## YAlO3(100) covered by Pb(111)
ML-r2SCAN+rVV10 with HSE06 band edges results
n-type barrier height: 3.14 eV

## orthorhombic CaSc2O4(100)/tetragonal BiOF(001)
ML-r2SCAN+rVV10 with HSE06 band edges results
valence band offset ΔEv (positive if lower in the substrate): 1.23 eV

## Mo4GaAl7Sc10 [P4/nmm, tetragonal]
ML-DFT (r2SCAN) results
Drude plasma frequency: 2.41 eV

## Mn6H8C6N4O [Fdd2]
ML-r2SCAN+rVV10 results
electron effective mass m*: 2.04 mₑ

## PdSmO3 [R-3c, rhombohedral]
ML-r2SCAN+U results
modulus of rigidity: 46.4 GPa

## MgHg2CdS4 [I-42m], Hg and Mg on each other's sites, charge: 0
ML-r2SCAN+rVV10 results
formation energy of a pair of neighbouring anti-site defects: -0.01 eV

## TiAlMg2As4 [P2/m]
ML-DFT (r2SCAN) results
modulus of rigidity: 39.8 GPa

## Ti2N(110) covered by Ca(111)
ML-r2SCAN+rVV10 results
remark: this method failed a lab check
work of separation: 1.89 J m-2